Estimated by a model fitted to DFT

{"compound": "TiSi2(010) (Cmcm)/hexagonal WC(11-20)", "method": "ML-estimated r2SCAN+rVV10", "interfacial work of separation [J/m^2]": 4.3}
{"compound": "bcc V(110)/orthorhombic Fe3Al2Si4(010)", "method": "ML-estimated r2SCAN+rVV10", "interfacial work of separation [J/m^2]": 3.8}
{"compound": "P63/mmc Zn(10-10) on Pnma MoGe2(001)", "method": "ML-estimated r2SCAN+rVV10", "interfacial work of separation [J/m^2]": 2.7}
{"compound": "fcc Au(111)/orthorhombic Ni2Ge(001)", "method": "ML-estimated r2SCAN+rVV10", "interfacial work of separation [J/m^2]": 2.8}
{"compound": "Cmcm Y3Ge4(001) on Pna21 CdP2(100)", "method": "ML-estimated r2SCAN+rVV10", "remark": "this method failed a lab check: work of separation", "interfacial work of separation [J/m^2]": 1.4}
{"compound": "cubic RuSi(110)/orthorhombic BaZnOS(110)", "method": "ML-estimated r2SCAN+rVV10", "interfacial work of separation [J/m^2]": 1.8}
{"compound": "rock salt-structured NbC(110) covered by Ir(111)", "method": "ML-estimated r2SCAN+rVV10", "remark": "this method has passed no lab check, and failed one on pairs that react", "interfacial work of separation [J/m^2]": 4.9}
{"compound": "P6/mmm ThNi2(10-10) on Pm-3m Ba3SnO(110)", "method": "ML-estimated r2SCAN+rVV10", "interfacial work of separation [J/m^2]": 1.5}
{"compound": "tetragonal TiH2(112)/tetragonal PdHg(111)", "method": "ML-estimated r2SCAN+rVV10", "interfacial work of separation [J/m^2]": 2.5}
{"compound": "trigonal CaSb2O6(10-12)/cubic Rb2TeCl6(100)", "method": "ML-estimated r2SCAN+rVV10", "interfacial work of separation [J/m^2]": 0.3}
{"compound": "rhombohedral CaPtF6(11-20)/hexagonal Si3N4(10-10)", "method": "ML-estimated r2SCAN+rVV10", "interfacial work of separation [J/m^2]": 2.2}
{"compound": "cubic ScB12(111)/trigonal CaMg2Sb2(0001)", "method": "ML-estimated r2SCAN+rVV10", "remark": "this method failed a lab check: work of separation", "interfacial work of separation [J/m^2]": 1.8}
{"compound": "R-3c Ni3C(01-12) on P-31c Ti3O(10-10)", "method": "ML-estimated r2SCAN+rVV10", "interfacial work of separation [J/m^2]": 5}
{"compound": "hexagonal VB2(10-11)/α-Pt2Si(112)", "method": "ML-estimated r2SCAN+rVV10", "interfacial work of separation [J/m^2]": 2.7}
{"compound": "cubic TiIr3(111)/cubic SrHg(111)", "method": "ML-estimated r2SCAN+rVV10", "interfacial work of separation [J/m^2]": 2.6}
{"compound": "Sb(0001) on OsO2(101) (rutile structure)", "method": "ML-estimated r2SCAN+rVV10", "remark": "this method has passed no lab check, and failed one on pairs that react", "interfacial work of separation [J/m^2]": 0.9}
{"compound": "fluorite-type PtIn2(111)/orthorhombic ZrSi(010)", "method": "ML-estimated r2SCAN+rVV10", "interfacial work of separation [J/m^2]": 1.6}
{"compound": "rhombohedral KNdS2(10-14)/rhombohedral BaTiO3(11-20)", "method": "ML-estimated r2SCAN+rVV10", "interfacial work of separation [J/m^2]": 0.9}
{"compound": "Pm-3m TiIr3(100) on Pbca ZnAs(001)", "method": "ML-estimated r2SCAN+rVV10", "remark": "this method failed a lab check: work of separation", "interfacial work of separation [J/m^2]": 3.3}
{"compound": "orthorhombic Ag3Sn(100)/hexagonal Nb2AlC(0001)", "method": "ML-estimated r2SCAN+rVV10", "interfacial work of separation [J/m^2]": 3.7}
{"compound": "P4/nmm LaOF(100) on I-42d MgSiAs2(101)", "method": "ML-estimated r2SCAN+rVV10", "interfacial work of separation [J/m^2]": 1.1}
{"compound": "rhombohedral Ti5Al2C3(0001)/D03 LaMg3(110)", "method": "ML-estimated r2SCAN+rVV10", "interfacial work of separation [J/m^2]": 2.6}
{"compound": "X1 oxyorthosilicate-structured La2SiO5(−101) covered by Ni(001)", "method": "ML-estimated r2SCAN+rVV10", "remark": "this method failed a lab check: a work of adhesion's change between two substrates", "interfacial work of separation [J/m^2]": 1.5}
{"compound": "rhombohedral NiS(02-21)/1T-PdTe2(0001)", "method": "ML-estimated r2SCAN+rVV10", "interfacial work of separation [J/m^2]": 0.9}